Estimated by a model fitted to DFT

formula & symmetry & case & theory & remark & result \\
\hline
2H-tungsten(IV) selenide & - & pair made of Fe at an interstitial site and K on the W site & ML-estimated hybrid DFT (HSE06) & - & pair binding energy (positive means attraction) for K$_{W}$ (q = -3) + Fe$_{i}$ (q = +1) -> (K$_{W}$-Fe$_{i}$) (q = -2) 2.12 eV \\
zinc-blende ZnSe & - & migration of the S$_{Se}$–V$_{Se}$ pair, q = +2 & ML-estimated DFT (r2SCAN) & - & migration barrier 1.43 eV \\
InGaZnO4 & P2/m & La on Ga's site next to Mn on In's site, an ordered alloy & surrogate hybrid DFT (HSE06) & - & pair binding energy (positive means attraction) for neutral pair from neutral constituents 0.18 eV \\
4H-carborundum & - & pair made of Zn on the Si site and Bi on the C site & estimated hybrid DFT (HSE06) & shallow levels aren't counted & trap depth E$_{c}$ − E$_{t}$ (0/+1) 2.58 eV \\
theta-aluminium oxide & - & pair made of Se on the O site and Ga on the Al site & ML-hybrid DFT (HSE06) & - & pair binding energy (positive means attraction) for Ga$_{Al}$ (q = 0) + Se$_{O}$ (q = +2) -> (Ga$_{Al}$-Se$_{O}$) (q = +2) 0.14 eV \\
rutile germanium oxide & P4$_{2}$/mnm, no. 136 & pair made of N at an interstitial site and Ag on the Ge site & ML-hybrid DFT (HSE06) & shallow levels aren't counted & trap level E$_{t}$ − E$_{v}$ (+1/+2) 0.43 eV \\
wurtzite zinc monoxide & - & Pt diffusing interstitially, q = +2 & ML-DFT (r2SCAN) & - & migration barrier 1.23 eV \\
orthorhombic yttrium(III) fluoride & - & Cu diffusing interstitially, q = +1 & surrogate DFT (r2SCAN) & - & migration barrier 1.07 eV \\
c-boron monoarsenide & - & pair made of Sc on the B site and Ga on the As site & surrogate hybrid DFT (HSE06) & shallow levels aren't counted & trap depth E$_{c}$ − E$_{t}$ (0/+1) 1.76 eV \\
β-trisilicon tetranitride & P6$_{3}$/m, no. 176 & pair made of Nb on the Si site and C on the Si site & ML-predicted hybrid DFT (HSE06) & - & pair binding energy (positive means attraction) for C$_{Si}$ (q = 0) + Nb$_{Si}$ (q = -1) -> (C$_{Si}$-Nb$_{Si}$) (q = -1) 1.68 eV \\
monoclinic HfO2 & P21/c & As on Hf's site next to B on Hf's site & ML-predicted hybrid DFT (HSE06) & - & pair binding energy (positive means attraction) for As$_{Hf}$ (q = -1) + B$_{Hf}$ (q = -1) -> (As$_{Hf}$-B$_{Hf}$) (q = -2) 0.47 eV \\
beta-Ga2O3 & C2/m & vacancy of O next to interstitial K & ML-estimated hybrid DFT (HSE06) & - & pair binding energy (positive means attraction) for neutral pair from neutral constituents 0.22 eV \\
hexagonal gallium mononitride & - & pair made of vanadium at an interstitial site and Se on the N site & ML-hybrid DFT (HSE06) & - & pair binding energy (positive means attraction) for Se$_{N}$ (q = +1) + vanadium$_{i}$ (q = 0) -> (Se$_{N}$-vanadium$_{i}$) (q = +1) 0.21 eV \\
HfZrO4 & Pc & Ag on Zr's site next to a vacancy of O, an ordered alloy & estimated hybrid DFT (HSE06) & shallow levels aren't counted & trap level E$_{t}$ − E$_{v}$ (-3/-1) 4.36 eV \\
2H-WS2 & P63/mmc & Re on W's site next to Y on W's site & estimated hybrid DFT (HSE06) & - & pair binding energy (positive means attraction) for Re$_{W}$ (q = +1) + Y$_{W}$ (q = -1) -> (Re$_{W}$-Y$_{W}$) (q = 0) 0.63 eV \\
monoclinic ZrO2 & P21/c & Si on O's site next to Sn on Zr's site & estimated hybrid DFT (HSE06) & - & pair binding energy (positive means attraction) for Si$_{O}$ (q = 0) + Sn$_{Zr}$ (q = 0) -> (Si$_{O}$-Sn$_{Zr}$) (q = 0) 1.12 eV \\
diamond cubic elemental silicon & - & pair made of vanadium at an interstitial site and substitutional N & surrogate hybrid DFT (HSE06) & - & pair binding energy (positive means attraction) for N$_{Si}$ (q = -1) + vanadium$_{i}$ (q = +1) -> (N$_{Si}$-vanadium$_{i}$) (q = 0) 2.27 eV \\
A-type lanthanum(III) oxide & - & pair made of Ti on the La site and Te on the O site & ML-predicted hybrid DFT (HSE06) & shallow levels aren't counted & trap level E$_{t}$ − E$_{v}$ (-1/0) 4.38 eV \\
h-boron nitride & P6$_{3}$/mmc, no. 194 & pair made of H at an interstitial site and Sn on the B site & ML-predicted hybrid DFT (HSE06) & shallow levels aren't counted & trap level E$_{t}$ − E$_{v}$ (0/+2) 1.31 eV \\
rutile titanium(IV) oxide & P4$_{2}$/mnm, no. 136 & pair made of Fe at an interstitial site and F on the O site & ML-predicted hybrid DFT (HSE06) & shallow levels aren't counted & trap level E$_{t}$ − E$_{v}$ (+1/+2) 2.99 eV \\
zinc-blende aluminium arsenide & - & pair made of Sc on the Al site and Sb on the Al site & ML-predicted hybrid DFT (HSE06) & shallow levels aren't counted & trap level E$_{t}$ − E$_{v}$ (+1/+2) 1.05 eV \\
tetragonal rutile tin(IV) oxide & - & pair made of C on the O site and B on the Sn site & ML-estimated hybrid DFT (HSE06) & shallow levels aren't counted & trap depth E$_{c}$ − E$_{t}$ (+3/+5) 1.41 eV \\
alpha-tin(II) oxide & - & pair made of Na on the Sn site and As on the Sn site & estimated hybrid DFT (HSE06) & - & pair binding energy (positive means attraction) for As$_{Sn}$ (q = +1) + Na$_{Sn}$ (q = -1) -> (As$_{Sn}$-Na$_{Sn}$) (q = 0) 0.47 eV \\
bixbyite In2O3 & Ia-3 & N on O's site next to interstitial Co & estimated hybrid DFT (HSE06) & shallow levels aren't counted & trap level E$_{t}$ − E$_{v}$ (0/+1) 2.54 eV \\
wurtzite aluminium nitride & P6$_{3}$mc, no. 186 & pair made of Mn on the Al site and Lu on the Al site & estimated hybrid DFT (HSE06) & shallow levels aren't counted & trap level E$_{t}$ − E$_{v}$ (0/+1) 1.31 eV \\
alpha-quartz SiO2 & P3221 & Ag on Si's site next to Sn on Si's site & ML-hybrid DFT (HSE06) & - & pair binding energy (positive means attraction) for Ag$_{Si}$ (q = -2) + Sn$_{Si}$ (q = 0) -> (Ag$_{Si}$-Sn$_{Si}$) (q = -2) 0.27 eV \\
zinc-blende ZnS & - & Sn diffusing interstitially, q = +2 & ML-predicted hybrid DFT (HSE06) & - & migration barrier 1.05 eV \\
2H-molybdenum(IV) sulfide & - & pair made of Re on the Mo site and Nb on the Mo site & ML-hybrid DFT (HSE06) & - & pair binding energy (positive means attraction) for Nb$_{Mo}$ (q = -1) + Re$_{Mo}$ (q = 0) -> (Nb$_{Mo}$-Re$_{Mo}$) (q = -1) -0.07 eV \\
carbon (C) & Fd-3m, no. 227 & pair made of Li at an interstitial site and substitutional vanadium & surrogate hybrid DFT (HSE06) & - & pair binding energy (positive means attraction) for vanadium$_{C}$ (q = 0) + Li$_{i}$ (q = +1) -> (vanadium$_{C}$-Li$_{i}$) (q = +1) 1.35 eV \\
HfSiO4 & I41/amd & As on O's site next to Zn on Hf's site & surrogate hybrid DFT (HSE06) & - & pair binding energy (positive means attraction) for neutral pair from neutral constituents 5.05 eV \\
sinoite (disilicon dinitride oxide) & - & nitrogen divacancy & ML-predicted hybrid DFT (HSE06) & - & pair binding energy (positive means attraction) for V$_{N}$ (q = 0) + V$_{N}$ (q = 0) -> (V$_{N}$-V$_{N}$) (q = 0) 1.53 eV \\
fluorite-type calcium difluoride & - & Br diffusing interstitially, q = -1 & surrogate DFT (r2SCAN) & - & migration barrier 0.87 eV \\